Neural-network predictions for materials that may not exist

We ran ML-r²SCAN+rVV10 on the Fm-3m BaSe(100)/Pmc2_1 AlGaN2(100) [wurtzite (11-20)] interface (remark: this method failed a lab check) and found that its interfacial work of separation is 0.74 J/m2. When a (112) slab of tetragonal Sr2PtN2 (space group I4/mmm) (from the bulk band edges) is calculated with ML-hybrid DFT (HSE06), the ionisation energy is 3.67 eV.